# Values estimated by a neural network for possibly hypothetical materials

Au2RuTe3 (P1), (2-10) surface; ML-RPBE; adsorption energy of H by RPBE: -0.07 eV
(100) Ga₆PtNi surface (#12); ML-RPBE; adsorption energy of H by RPBE: 0.08 eV
(0001) Sn₂Ni₂Ge surface (#164); an ML model of the study of adsorption in HSE06+D4 (starting from r2SCAN+rVV10's structures); adsorption energy of H by HSE06+D4: 0.03 eV
(001) MoPtAg₂Te₆ surface (#2); ML-RPBE; adsorption energy of CO by RPBE: -0.14 eV
(0001) Ga₃Y₁₄NaTe₁₂ surface (#164); ML-RPBE; adsorption energy of CO by RPBE: -0.49 eV
(111) Al₂Pd₉Zr surface (#123); ML-DFT (r2SCAN); adsorption energy of N by r2SCAN: -0.06 eV
(10-2) Ga₂CoMg surface (#14); ML-RPBE; adsorption energy of H by RPBE: -0.42 eV
(0001) Zn₁₂Ir₃Ni surface (#187); ML-BEEF-vdW, on RPBE's structures; adsorption energy of CH3 by BEEF-vdW: 0.95 eV
(101) Sr₈As₂N₃ surface (#12); an ML model of the study of adsorption in HSE06+D4 (starting from r2SCAN's structures); adsorption energy of O by HSE06+D4: -1.84 eV
(011) W₄C₃ surface (#44); an ML model of the study of adsorption in HSE06+D4 (starting from r2SCAN's structures); adsorption energy of OH by HSE06+D4: -1.75 eV
(001) Hg₂Sn₁₄U₇Lu surface (#85); ML-RPBE; adsorption energy of N by RPBE: -0.48 eV
(210) AgZn₄Er surface (#216); ML-DFT (r2SCAN); adsorption energy of CO by r2SCAN: -1.35 eV
(001) Zr₅MgN₄ surface (#74); ML-DFT (r2SCAN); adsorption energy of Cl by r2SCAN: -2.95 eV
(010) AuNb₂Zr₅La surface (#1); ML-RPBE; adsorption energy of CO by RPBE: -2.79 eV
(110) GaKSe₂ surface (#122); ML-DFT (r2SCAN); adsorption energy of H by r2SCAN: 0.93 eV
(100) AgSr₃O₄ surface (#221); ML-RPBE; adsorption energy of O by RPBE: 2.45 eV
Zn2In2S5 (P21), (001) surface; an ML model of the study of adsorption in HSE06+D4 (starting from r2SCAN+rVV10's structures); adsorption energy of O by HSE06+D4: 2.43 eV
(10-10) MnLa₃AsSe₇ surface (#173); an ML model of the study of adsorption in HSE06 (starting from r2SCAN's structures); adsorption energy of H by HSE06: 0.19 eV
AgCd2GaSe4 (I-42m), (001) surface; ML-RPBE; adsorption energy of C by RPBE: 4.80 eV
(0001) La₂GeAl₃ surface (#166); ML-RPBE; adsorption energy of NH2 by RPBE: -0.64 eV
(11-20) Fe₁₂GaIn₅AlMg₅ surface (#148); an ML model of the study of adsorption in HSE06+D4 (starting from r2SCAN's structures); adsorption energy of O by HSE06+D4: -1.45 eV
(001) Pt₆CrV surface (#123); ML-RPBE; adsorption energy of H by RPBE: -0.28 eV
(01-12) NaMo₂As₃O₁₂ surface (#167); ML-DFT (r2SCAN); adsorption energy of Cl by r2SCAN: -0.92 eV
(10-10) TaTeO₄ surface (#186); an ML model of the study of adsorption in HSE06+D4 (starting from r2SCAN+rVV10's structures); adsorption energy of S by HSE06+D4: -0.17 eV